I41md TaAs(001) on P-4m2 AlGaAs2(112) [zincblende (110)] / ML-r2SCAN+rVV10 with HSE06 band edges (remark: this method failed a lab check) / Schottky barrier height for electrons 0.96 eV
FrCsCdF4 in R3m / ML-r2SCAN / estimated E_gap 4.73 eV
TiP2O6F2 in P-3 / ML-r2SCAN+rVV10 (remark: without LO-TO splitting) / maximum zone-center phonon frequency (no LO-TO splitting) 1182 cm^-1
Ca0.2Zn0.8O/1L WS2 heterojunction / ML-r2SCAN with hybrid band edges (remark: a learned potential made the glass; this method failed a lab check) / conduction band offset (CBO, Zn0.8Ca0.2O1 relative to WS2) 0.76 eV
V4Ni3Ir in P4/mmm / ML-r2SCAN / modulus of rigidity 98 GPa
RbVO2(SeO4)·H2O in P21/c / ML-r2SCAN / conduction-band effective mass 5.4 mₑ
PtGe/InAlAs2(001) interface / ML-r2SCAN / areal energy density of the interface 0.63 J/m2
Li3As(0001)/AgBr(110) interface, lattice match 3 / ML-r2SCAN+rVV10 with HSE06 band edges / valence-band offset (Li3As minus AgBr) 1.34 eV